Surrogate-model predictions

Task: estimate the surrogate HSE06 hybrid DFT result for a vanadium interstitial complexed with arsenic substituting for oxygen in monoclinic HfO2.
Answer: binding energy Eb (energy cost of separating the pair) for neutral pair from neutral constituents 2.65 eV

Task: estimate the ML-estimated HSE06 hybrid DFT result for titanium substituting for aluminum complexed with tellurium substituting for oxygen (Ti(Al)–Te(O)) in α-Al2O3.
Answer: binding energy Eb (energy cost of separating the pair) for Te(O)^{2+} + Ti(Al)^{1+} -> (Te(O)–Ti(Al))^{3+} -0.19 eV

Task: estimate the ML-predicted HSE06 hybrid DFT result for an iron interstitial complexed with a fluorine interstitial (Fe(i)–F(i)) in wurtzite GaN.
Answer: binding energy Eb (energy cost of separating the pair) for F(i)^{1-} + Fe(i)^{1+} -> (F(i)–Fe(i))^{0} 0.95 eV

Q: What does ML-HSE06 hybrid DFT give for a copper interstitial complexed with a cobalt interstitial (Cu(i)–Co(i)) in 4H-SiC [P63mc, No. 186]?
A: The binding energy Eb (energy cost of separating the pair) for p-type limit, EF = Ev is -0.63 eV.

Task: estimate the ML-predicted HSE06 hybrid DFT result for a manganese interstitial complexed with a lithium interstitial (Mn(i)–Li(i)) in diamond cubic Si.
Answer: binding energy Eb (energy cost of separating the pair) for n-type limit, EF = Ec 0.49 eV

Q: What does ML-estimated HSE06 hybrid DFT give for silicon substituting for gallium complexed with iron substituting for gallium (Si(Ga)–Fe(Ga)) in zinc-blende GaP [F-43m, No. 216]?
A: The binding energy Eb (energy cost of separating the pair) for n-type limit, EF = Ec is 0.43 eV.

Q: What does ML-estimated HSE06 hybrid DFT give for Ba on Zr's site next to La on Zr's site in monoclinic ZrO2 [P21/c]?
A: The binding energy Eb (energy cost of separating the pair) for neutral pair from neutral constituents is 0.63 eV.

Q: What does ML-HSE06 hybrid DFT give for a beryllium interstitial complexed with germanium substituting for gallium (Be(i)–Ge(Ga)) in β-Ga2O3?
A: The binding energy Eb (energy cost of separating the pair) for EF = Ev + Eg/2 is -0.7 eV.

Q: What does surrogate HSE06 hybrid DFT give for Al on Si's site next to Li on Si's site in α-quartz SiO2 [P3221]?
A: The binding energy Eb (energy cost of separating the pair) for EF = Ev + Eg/2 is -0.38 eV.

Q: What does surrogate HSE06 hybrid DFT give for lutetium substituting for calcium complexed with potassium substituting for calcium (Lu(Ca)–K(Ca)) in CaF2 [Fm-3m, No. 225]?
A: The binding energy Eb (energy cost of separating the pair) for n-type limit, EF = Ec is -0.17 eV.

Q: What does ML-predicted HSE06 hybrid DFT give for a nitrogen divacancy (Va(N)–Va(N)) in β-Si3N4 [P63/m, No. 176]?
A: The binding energy Eb (energy cost of separating the pair) for Va(N)^{1+} + Va(N)^{3+} -> (Va(N)–Va(N))^{4+} is -0.97 eV.

Q: What does ML-predicted HSE06 hybrid DFT give for a manganese interstitial complexed with zinc substituting for hafnium (Mn(i)–Zn(Hf)) in HfZrO4 [Pc, No. 7] (an ordered alloy)?
A: The binding energy Eb (energy cost of separating the pair) for Zn(Hf)^{2-} + Mn(i)^{2-} -> (Zn(Hf)–Mn(i))^{4-} is 0.29 eV.